crystal	symmetry	case	theory	remark	result
GeNb$_2$Mo$_2$S$_8$ (010) surface	#64	-	ML-DFT (r2SCAN)	-	surface energy 0.15 J/m²
MnPt$_5$Sb (101) surface	#123	-	ML-DFT (PBEsol)	-	work function 4.86 eV
Sc3GaTe2	C2/m	-	ML-DFT (r2SCAN)	-	predicted band gap 0.00 eV
Sc$_2$PdGa$_2$	#127	-	ML-DFT (r2SCAN)	-	plasma frequency 3.43 eV
Ga$_4$GeSiAs$_4$ (001) surface	#44	from the bulk band edges	ML-DFT (r2SCAN)	-	ionization potential 4.87 eV
Sn(BF$_4$)Cl	#31	-	ML-DFT (r2SCAN)	-	predicted band gap 4.74 eV
amorphous Ir62Co38 oxide	-	-	ML-r2SCAN+rVV10	a learned potential made the glass	formation energy -1.34 eV/atom
Tl (0001)–Nb$_2$O$_5$ (111) interface	-	-	ML-r2SCAN+rVV10 with HSE06 band edges	-	electron barrier 0.50 eV
Hg$_{0.125}$Zn$_{0.5625}$Cd$_{0.3125}$Se$_{0.4375}$Te$_{0.5625}$/InP$_{0.3125}$As$_{0.6875}$ heterojunction, pseudomorphic on InP(001)	-	-	ML-HSE06 + SOC	this method failed a lab check	electron barrier from the first layer into the second -0.53 eV
β-In$_{0.5}$Al$_{1.5}$O$_3$/β-Ga$_{1.75}$In$_{0.25}$O$_3$ heterojunction, pseudomorphic on β-AlIn$_{0.5}$Ga$_{0.5}$O$_3$(010)	-	-	an ML model of a dielectric-dependent hybrid + SOC	this method failed a lab check	hole barrier from the first layer into the second -0.22 eV
CdZnGe$_2$Sb$_4$	#82	$\mathrm{V_{Zn}}$ center	ML-hybrid DFT (HSE06)	further charges may be stable	transition level above valence band (+1/0) 0.01 eV
amorphous 61.1SiO$_2$-20.8Al$_2$O$_3$-18.1B$_2$O$_3$ (mol%)	-	-	ML-DFT (r2SCAN)	a learned potential made the glass	static dielectric constant 4.55